Machine-learning estimates, not calculations

Ag₂F(101̄0)/Fe(110) interface | estimated r2SCAN+rVV10 | work of separation: 2.1 J/m²